Machine-learning estimates, not calculations

Formula & Space group & Case & Functional & Remark & Result \\
\hline
2H-WS2 & P63/mmc & As on S's site next to interstitial Li & ML-HSE & - & association energy (neutral defects, energy cost of separating the pair) 1.85 eV \\
wurtzite AlN & P63mc & Ge on Al's site next to Re on Al's site & ML-estimated HSE & shallow levels aren't counted & ε(3+/2+) − E$_v$ 1.64 eV \\
4H-carborundum & - & Nb hopping between interstitial positions, neutral & ML-predicted HSE & - & migration barrier 2.34 eV \\
α-gallium(III) nitride & - & defect pair of a Ni atom occupying a Ga lattice site and a Mo atom occupying a Ga lattice site & ML-estimated HSE & shallow levels aren't counted & E$_c$ − ε(0/−) 0.31 eV \\